Surrogate-model predictions

Si3N4 (P63/m), migration of interstitial barium, β-phase, charge +2
functional: ML-estimated HSE06
migration enthalpy: 0.27 eV

wurtzite GaN, C at a site normally held by Ga paired with a single Ni atom replacing Ga at nearest-neighbour distance
functional: ML-predicted HSE06
energy released by the reaction C_Ga(+1) + Ni_Ga(0) → C_Ga–Ni_Ga(+1): 0.7 eV

bixbyite In2O3 (Ia-3), Ge at a site normally held by In and the Be_In substitutional defect on neighbouring sites
functional: estimated HSE06
neutral-state association energy: 1.9 eV

zinc-blende CdTe (F-43m), interstitial N next to interstitial vanadium (V, which isn't a vacancy)
functional: estimated HSE06 hybrid DFT
E_bind (EF at midgap, energy released on pairing): 1.04 eV

4H-SiC, 1NN complex of Cl on the C sublattice with one Ni atom in an interstitial position
functional: surrogate HSE06
complex binding energy with E_F at the valence band's top: -1.02 eV

monoclinic HfO2, molybdenum at a hafnium site beside substitutional boron on the hafnium sublattice
functional: estimated HSE06
remark: shallow levels aren't counted
transition level below conduction band (+3/+2): 5.46 eV

zinc-blende SiGe (F-43m), extra, interstitial oxygen atom beside a fluorine interstitial, an ordered alloy
functional: ML-HSE06
binding energy (positive if they attract) (F_i(+1) + O_i(0) → F_i–O_i(+1)): 0.53 eV

diamond cubic Si (Fd-3m), Ti on Si's site next to interstitial vanadium (V, which isn't a vacancy)
functional: ML-HSE06 hybrid DFT
remark: shallow levels aren't counted
(2+/+) defect level above the top of the valence band: 0.4 eV

Ga2O3 (C2/m), Re(Ga) diffusing via V(Ga) carrying total charge -4, β-phase
functional: ML-r2SCAN
activation energy for migration: 2.45 eV

zinc-blende GaAs (F-43m), single Br atom replacing As in the first coordination shell of the C_i defect
functional: ML-predicted HSE06
neutral complex dissociation energy: 1.31 eV

Si2N2O (Cmc21), Ag on Si's site next to Te on O's site
functional: ML-predicted HSE06
remark: shallow levels aren't counted
E(+1/0) − E_VBM: 1.69 eV

zinc-blende BAs, vacancy-mediated Ag_B (V_B partner), q = +1
functional: ML-estimated r2SCAN
hopping barrier for long-range diffusion: 3.37 eV